Machine-learning estimates, not calculations

With ML-predicted r²SCAN+rVV10, we obtain for a tetragonal YB₄(110)/tetragonal Cu₂HgGeS₄(001) stack (remark: this method failed a lab check: work of separation) a work of interfacial separation of 1.94 J/m^2.
With ML-predicted r²SCAN+rVV10, we obtain for an orthorhombic Pd₃B(001)/perovskite YCrO₃(001) stack (remark: this method failed a lab check: work of separation) a work of interfacial separation of 2.05 J/m^2.
Calculations on P-3m1 Ba3MgNb2O9(0001) on Cm ScAl3N4(010) [wurtzite (11-20)] with ML-predicted r²SCAN+rVV10 yield a work of interfacial separation of 1.75 J/m^2.
With ML-predicted r²SCAN+rVV10, we obtain for an orthorhombic Zn₂SnO₄(010) [spinel (110)]/cubic ZnFe₂O₄(110) stack a work of interfacial separation of 2.09 J/m^2.
Calculations on P-62m TaN(10-10) on Fm-3m Ac(100) with ML-predicted r²SCAN+rVV10 yield a work of interfacial separation of 3.26 J/m^2.
Calculations on an AlB2-type YSi₂(10-10)/tetragonal V₃B₂(201) stack with ML-predicted r²SCAN+rVV10 yield a work of interfacial separation of 3.38 J/m^2.
Calculations on a trigonal Co₂AlSi₂(01-11)/cubic SrTiO₃(100) stack with ML-predicted r²SCAN+rVV10 (remark: this method failed a lab check: work of separation) yield a work of interfacial separation of 2.13 J/m^2.
With ML-predicted r²SCAN+rVV10, we obtain for an orthorhombic RbO(011)/cubic GaP(100) stack a work of interfacial separation of 0.46 J/m^2.
Calculations on Ba(110) on top of TiAl-terminated antiperovskite-type Ti₃AlN(111) with ML-predicted r²SCAN+rVV10 (remark: this method has passed no lab check, and failed one on pairs that react) yield a work of separation (WoS) of 1.73 J/m^2.
With ML-predicted r²SCAN+rVV10, we obtain for P4/mmm CoPt(100) on Ibam Ba2ZnAs2(010) (remark: this method failed a lab check: work of separation) a work of interfacial separation of 1.66 J/m^2.
With ML-predicted r²SCAN+rVV10, we obtain for I4/mmm Pt2Si(101) on Fm-3m Co2FeAl(111) a work of interfacial separation of 4.21 J/m^2.
Calculations on Pnnm CuSe2(010) on P-3m1 Zr5Te6(11-20) with ML-predicted r²SCAN+rVV10 yield a work of interfacial separation of 1.51 J/m^2.
Calculations on Ca(001) on top of V-terminated cubic perovskite-type SrVO₃(001) with ML-predicted r²SCAN+rVV10 (remark: this method has passed no lab check, and failed one on pairs that react) yield a work of separation (WoS) of 2.35 J/m^2.
Calculations on a Chevrel-phase Mo₃Te₄(01-12)/monoclinic Cu₂GeS₃(010) stack with ML-predicted r²SCAN+rVV10 (remark: this method failed a lab check: work of separation) yield a work of interfacial separation of 0.44 J/m^2.
With ML-predicted r²SCAN+rVV10, we obtain for a hexagonal NbB₂(10-11)/C49 ZrSi₂(001) stack a work of interfacial separation of 2.59 J/m^2.
With ML-predicted r²SCAN+rVV10, we obtain for Ca(111) on top of TaN(001) (rock salt type) (remark: this method has passed no lab check, and failed one on pairs that react) a work of separation (WoS) of 1.53 J/m^2.
Calculations on a tetragonal TaMoN(001)/hexagonal Hf₅Ge₃(10-10) stack with ML-predicted r²SCAN+rVV10 yield a work of interfacial separation of 3.28 J/m^2.
Calculations on a cubic ZrN(100)/MAX-phase Ti₂GaN(10-11) stack with ML-predicted r²SCAN+rVV10 yield a work of interfacial separation of 1.84 J/m^2.
Calculations on a cubic YIr₂(111)/fcc Co(100) stack with ML-predicted r²SCAN+rVV10 yield a work of interfacial separation of 3.46 J/m^2.
With ML-predicted r²SCAN+rVV10, we obtain for P42/mnm IrO2(100) on Fm-3m BaSe(100) (remark: this method failed a lab check: work of separation) a work of interfacial separation of 1.26 J/m^2.
With ML-predicted r²SCAN+rVV10, we obtain for a monoclinic NbAs₂(001)/cubic CuBr(110) stack (remark: this method failed a lab check: work of separation) a work of interfacial separation of 1.39 J/m^2.
Calculations on a CsCl-type SmRh(100)/rhombohedral Pt₃Te₄(0001) stack with ML-predicted r²SCAN+rVV10 yield a work of interfacial separation of 2.13 J/m^2.
Calculations on a trigonal Ti₆O(0001)/L12 VRh₃(111) stack with ML-predicted r²SCAN+rVV10 yield a work of interfacial separation of 5.48 J/m^2.
With ML-predicted r²SCAN+rVV10, we obtain for Amm2 BaTiO3(010) on C2/c ZrMo2O8(001) a work of interfacial separation of 1.12 J/m^2.